Rough figures, taken from calculations and perturbed at random

bixbyite In2O3 (Ia-3), W on In's site next to Zr on In's site by approximate HSE06 -> association energy for W_In(+3) + Zr_In(+1) → W_In–Zr_In(+4) -1.07 eV
Al2O3 (C2/m), N on O moving with a neighbouring V_O in the +1 charge state, θ-phase by approximate r2SCAN -> migration energy (along [0 1 0]) 3.03 eV
alpha-quartz SiO2 (P3221), substitutional P on the Si site and the F_O substitutional defect on neighbouring sites by approximate HSE06 (remark: F_O–P_Si(+2) may not be converged) -> charge-conserving binding energy for F_O(+1) + P_Si(+1) → F_O–P_Si(+2) -1.06 eV
cubic Y2O3 (Ia-3), nearest-neighbor pair of substitutional N on the O sublattice and a Ca atom occupying an Y site by approximate HSE06 (remark: the host may rearrange around Ca_Y–N_O(+5); Ca_Y–N_O(+5) may not be converged; the host may rearrange around Ca_Y(+1)) -> binding energy (positive if they attract) (Fermi level at the host's own trapped hole's level) 1.31 eV
wurtzite GaN, substitutional C on the Ga site directly beside substitutional As on the N site by approximate HSE06 (remark: As_N–C_Ga(+5) may not be converged; As_N–C_Ga can rearrange into a lower defect) -> binding energy of the complex formed via As_N(+1) + C_Ga(+2) + 2 h⁺ → As_N–C_Ga(+5) 2.27 eV
rock-salt MgO, V_Mg-V_O pair by approximate HSE06 -> binding energy associated with v_Mg(-2) + v_O(+2) → v_Mg–v_O(0) 2.18 eV
AlAs (F-43m), interstitially diffusing Sb with charge -1, zinc-blende by approximate HSE06 (remark: In r2SCAN a form with the displaced host atom further from the guest, or the host further rearranged, lies up to 0.6 eV below the lowest compact form) -> migration barrier (in all three dimensions) 0.01 eV
SiC, Mn(i) carrying total charge +2, 3C, unpaired electrons: 5 by approximate r2SCAN -> hopping barrier for long-range diffusion (in all three dimensions) 2.62 eV
monoclinic HfO2, magnesium on the hafnium site paired with a tin atom occupying a hafnium site by approximate HSE06 (remark: the host may rearrange around Mg_Hf–Sn_Hf(+1); a lower state of Mg_Hf–Sn_Hf(+1) may be missing; the host may rearrange around Mg_Hf(+1)) -> binding energy (positive if they attract) (Mg_Hf(+1) + Sn_Hf(0) → Mg_Hf–Sn_Hf(+1)) -0.06 eV
β-Ga2O3, Zr_Ga-Zr_Ga pair by approximate HSE06 -> complex binding energy for total charge +2 -0.35 eV
zinc-blende GaP, S occupying one P site directly beside Cd occupying one Ga site by approximate HSE06 -> neutral complex dissociation energy 3.02 eV
silicon, N interstitial with Sb on the Si sublattice as its nearest neighbour by approximate HSE06 -> Fermi-level-dependent binding energy at the conduction band's bottom 0.86 eV
α-quartz GeO2 (P3121), N on O's site by approximate HSE06 (remark: the host may rearrange around N_O(+2)) -> transition level above valence band (+2/+1) 1.43 eV
2H-AlN, Be on Al's site next to Mg on Al's site by approximate HSE06 -> binding energy (positive if they attract) (Be_Al(0) + Mg_Al(0) + h⁺ → Be_Al–Mg_Al(+1)) 0.54 eV
Y3Al5O12 (Ia-3d), Ga interstitial [+3], garnet by approximate HSE06 -> migration energy (in all three dimensions) 0.66 eV
monoclinic ZrO2 (P21/c), complex of Sr substituting for Zr and Ti substituting for Zr at nearest-neighbour separation by approximate HSE06 (remark: the host may rearrange around Sr_Zr–Ti_Zr(0); the host may rearrange around Sr_Zr(0)) -> charge-conserving binding energy for Sr_Zr(0) + Ti_Zr(0) → Sr_Zr–Ti_Zr(0) 0.41 eV
zinc-blende InP, Ge(In) diffusing via V(In), q = -2 by approximate r2SCAN -> migration barrier (in all three dimensions) 2.68 eV
β-Si3N4 (P63/m), Al at a site normally held by Si adjacent to the N vacancy by approximate HSE06 -> 0/-1 level below the conduction band minimum 2.43 eV
diamond (C), Al on C's site next to O on C's site by approximate HSE06 (remark: Al_C–O_C(-3) may not be converged; at or just beyond a band edge in HSE06) -> transition level above valence band (-2/-3) 5.6 eV
zinc-blende CdTe (F-43m), As on Te's site next to In on Cd's site by approximate HSE06 -> binding energy (positive if they attract) (Fermi level at mid-gap) 0.85 eV
crystalline InGaZnO4, with Ga and Zn ordered in rows, Ga on Zn's site next to Li on Zn's site by approximate HSE06 -> E_B (neutral) 3.21 eV
cubic Sc2O3 (Ia-3), complex of N on the O sublattice and the F-on-O substitution at nearest-neighbour separation by approximate HSE06 -> binding energy (positive if they attract) (between neutral defects) 3.95 eV
wurtzite ZnO, Ag on Zn's site next to Li on Zn's site by approximate HSE06 (remark: Li_Zn probably holds its hole too weakly here) -> energy lowering upon pairing, Ag_Zn(+1) + Li_Zn(-1) → Ag_Zn–Li_Zn(0) 1.09 eV
A-type La2O3, O vacancy paired with the O vacancy by approximate HSE06 -> energy gain upon v_O(0) + v_O(+1) → v_O–v_O(+1) -0.29 eV